ML estimates for materials that may not exist

1. AlTiPt₂(2 2 1) surface in Fm3̄m: ML-r2SCAN surface energy γ 1.51 J/m^2
2. LaNiZr₂N₄(0 1 0) surface in Cmcm: ML-r2SCAN surface energy γ 1.36 J/m^2